Rough figures, taken from calculations and perturbed at random.

In this work, the metastable transition level below conduction band (-1/-2) for the P(Si)-La(Zr) complex in ZrSiO₄ (zirconium silicate) (I4₁/amd, no. 141) at the approximate DFT-HSE06 level is about 0.81 eV.
With exchange and correlation described by approximate DFT-r2SCAN, the transition level above valence band (-1/-2) for the In(Si)-Ga(Si) complex in c-silicon is 0.6 eV.
The entry for Sb incorporated on the As sublattice at the Al₀.₂₅Ga₀.₇₅As-on-GaAs(001) interface (2D concentration of 1.56×10¹⁴ atoms per cm²) records the approximate DFT-r2SCAN partition energy (inside Al0.25Ga0.75As less inside GaAs) as about 0.1 eV.
Q: What is the approximate r2SCAN with HSE06 band edges hole barrier for YGa₆ on a BeTe (001) substrate (remark: this method failed its lab check)? A: 0.7 eV.
Next is the v(Y)-Ge(Y) complex in cubic yttrium oxide (remark: Ge_Y–v_Y(-4) may not be converged), where approximate DFT-r2SCAN puts the metastable transition level above valence band (-3/-4) at about 3.40 eV.
For reference, the approximate DFT-HSE06 metastable transition level below conduction band (+3/+2) for B on Ga's site next to interstitial Ga in wurtzite GaN (P63mc) (remark: B_Ga–Ga_i(+3) has rearranged away from the named sites) is 1.28 eV.
